Machine-learning estimates, not calculations

Calculations on the +2 state of diffusing Cu interstitials in Y2O3 (bixbyite) with ML-r2SCAN yield an activation energy for migration of 0.83 eV. Calculations on interstitial Ti carrying total charge +1 in orthorhombic Si2N2O with ML-r2SCAN yield a migration energy of 0.74 eV. Calculations on the interstitial F atom with charge +1 in TiO2 (I41/amd) (anatase) with ML-r2SCAN yield an energy barrier for diffusion (excluding formation) of 1.55 eV. Calculations on Cd_i [+2] in BN (hexagonal) with ML-estimated HSE06 yield an energy barrier for diffusion (excluding formation) of 0.34 eV. With ML-estimated HSE06, we obtain for diffusing P interstitials with charge 0 in zinc-blende GaSb an energy barrier for diffusion (excluding formation) of 0.52 eV. Calculations on Ni migration by the vacancy mechanism in SiC (F-43m) (3C, on C's site, paired with a vacancy of C, charge 0) with ML-r2SCAN yield a kinetic barrier to long-range diffusion of 4.96 eV. Calculations on Fe migration by the vacancy mechanism in Al2O3 (R-3c) (corundum, on Al's site, paired with a vacancy of Al, charge -2) with ML-HSE06 yield an energy barrier for diffusion (excluding formation) of 2.43 eV. Calculations on Ge atom at an interstitial site carrying total charge 0 in WSe2 (P63/mmc) (bulk 2H) with ML-r2SCAN yield an energy barrier for diffusion (excluding formation) of 1.03 eV. Calculations on Hf migration by the vacancy mechanism in Sc2O3 (Ia-3) (bixbyite, on Sc's site, paired with a vacancy of Sc, charge -2) with estimated r2SCAN yield a migration barrier of 3.15 eV. With ML-r2SCAN, we obtain for the P interstitial carrying total charge +1 in BeO (P63mc) (wurtzite) a long-range migration barrier of 1.71 eV. Calculations on the -1 state of mobile interstitial N in ZrO2 (P21/c) (monoclinic) with surrogate r2SCAN yield a rate-limiting migration barrier of 1.88 eV. Calculations on the +2 state of vacancy-assisted Si on Te sites (with V_Te) in ZnTe (zinc-blende) with ML-estimated HSE06 yield an activation energy for migration of 1.38 eV. Calculations on C_B + V_B complex in charge state 0 in BAs (zinc-blende) with surrogate r2SCAN yield a migration enthalpy of 3.59 eV. With surrogate r2SCAN, we obtain for P atom at an interstitial site carrying total charge -1 in Ge (diamond-cubic) a migration barrier of 0.6 eV. With ML-estimated r2SCAN, we obtain for the interstitial He atom in Ir (fcc) a diffusion barrier of 0.42 eV. Calculations on Ta_i^+2 in MoS2 (bulk 2H) with estimated r2SCAN yield a kinetic barrier to long-range diffusion of 1.54 eV. Calculations on C on the P site paired with a P vacancy with charge +2 in GaP (zinc-blende) with surrogate r2SCAN yield a hopping barrier for long-range diffusion of 2.43 eV. With estimated r2SCAN, we obtain for vacancy-assisted C on O sites (with V_O) carrying total charge -2 in GeO2 (α-quartz) a migration barrier of 3.4 eV. With ML-predicted r2SCAN, we obtain for the +5 state of the interstitial As atom in GaN (P63mc) (wurtzite) an energy barrier for diffusion (excluding formation) of 2 eV. With ML-r2SCAN, we obtain for Mn(i) in the +3 charge state in SnO (P4/nmm) (tetragonal) a migration barrier of 0.67 eV. With ML-predicted r2SCAN, we obtain for Cr in interstitial configuration with charge 0 in silicon a kinetic barrier to long-range diffusion of 0.95 eV. With ML-estimated HSE06, we obtain for Hf migration by the interstitial mechanism in YOF (R-3m) (rhombohedral, charge +2) a hopping barrier for long-range diffusion of 1.82 eV. Calculations on vacancy-assisted Ca on Al sites (with V_Al) in charge state -4 in zinc-blende AlAs with ML-HSE06 yield an energy barrier for diffusion (excluding formation) of 2.15 eV. Calculations on Cr interstitial, q = +2 in wurtzite AlN with ML-HSE06 yield a migration barrier of 2.36 eV. With surrogate r²SCAN, we obtain for interstitial vanadium diffusion in bulk 2H-tungsten(IV) sulfide (doubly positive) a migration barrier of 1.4 eV. With surrogate HSE06, we obtain for Ag migration by the interstitial mechanism in HfO2 (Pca21) (polar orthorhombic, charge -1) a diffusion barrier of 1.21 eV. With surrogate r2SCAN, we obtain for As interstitial [0] in hafnon, HfSiO4 a diffusion barrier of 0.57 eV. Calculations on vacancy-mediated F diffusion in ZnSe (F-43m) (zinc-blende, on Se's site, paired with a vacancy of Se, charge +3) with estimated r2SCAN yield a kinetic barrier to long-range diffusion of 1.52 eV. With ML-estimated r2SCAN, we obtain for Si(O) diffusing via V(O), q = 0 in rhombohedral LiTaO3 a kinetic barrier to long-range diffusion of 2.65 eV. With surrogate r2SCAN, we obtain for mobile interstitial Se [+2] in C (diamond-cubic) a migration energy of 4.18 eV. Calculations on interstitial vanadium diffusion in hexagonal La2O3 (P-3m1, trigonal) (q=+3) with ML-r2SCAN yield a migration barrier of 1.58 eV. Calculations on He migration by the interstitial mechanism in TiN (Fm-3m) (rock-salt) with surrogate r2SCAN yield a long-range migration barrier of 0.69 eV.